Machine-learning estimates, not calculations

| Formula | Space group | Case | Method | Remark | Result |
|---|---|---|---|---|---|
| 2H-AlN | - | single H interstitial in the first coordination shell of Cd at a site normally held by Al | ML-predicted HSE06 | - | binding energy at E_F = the valence band's top 0.31 eV |
| h-BN | P63/mmc | C on N's site next to interstitial Na | estimated HSE06 | - | binding energy with the Fermi level at mid-gap 1.63 eV |
| zinc-blende BAs | - | interstitial Mn paired with Ni at a site normally held by B at nearest-neighbour distance | ML-estimated HSE06 | shallow levels aren't counted | E(+1/0) − E_VBM 0.29 eV |
| β-Si3N4 | - | Sr_Si-V_N complex | surrogate HSE06 | shallow levels aren't counted | position of the +3/+2 level above the VBM 0.14 eV |
| wurtzite BeO | - | complex of nitrogen substituting for oxygen and a zinc atom occupying a beryllium site | ML-estimated HSE06 | - | pair binding energy (N_O(-1) + Zn_Be(0) → N_O–Zn_Be(-1)) 0.27 eV |
| HfZrO4 | Pc | Ta migration by the interstitial mechanism, ordered ferroelectric, charge +2 | estimated r2SCAN | - | activation energy for migration 2.24 eV |
| 3C-SiC | - | Cl_C substitution next to an extra, interstitial oxygen atom | ML-predicted HSE06 | - | fixed-charge binding energy for Cl_C(+1) + O_i(0) → Cl_C–O_i(+1) 0.43 eV |
| α-Al2O3 | - | first-neighbour pair formed by substitutional Mg on the Al site and As substituting for O | ML-predicted HSE06 | - | fixed-charge binding energy (q = 0) 0.68 eV |
| sinoite (Si2N2O) | - | substitutional O on the N site and one F atom in place of a host O atom on neighbouring sites | ML-estimated HSE06 | shallow levels aren't counted | ε(+2/0) referenced to the valence band edge 2.69 eV |
| diamond-cubic C | Fd-3m | diffusion of C-site vanadium via C vacancies, q=+2 | estimated r²SCAN | - | migration barrier 8.23 eV |
| rock-salt MgO | - | Nb_Mg-V_Mg pair in the -2 charge state | ML-estimated r2SCAN | - | energy barrier for diffusion (excluding formation) 2.87 eV |
| monoclinic Ga2O3 | - | complex of Nb replacing a Ga atom and a Li atom at an interstitial site | surrogate HSE06 | shallow levels aren't counted | ε(+2/+1) referenced to the valence band edge 3.15 eV |